Machine-learning estimates, not calculations

PbFCl-type CaHBr(001) on a trigonal Ho₂O₂Se(011̄1) substrate by ML-estimated r2SCAN+rVV10 -> work of separation per unit area 0.3 J m⁻²
tetragonal TiAl₃(101) on a cubic GaP(100) substrate by ML-estimated r2SCAN+rVV10 (remark: this method failed a lab check: work of separation) -> work of separation per unit area 2.53 J m⁻²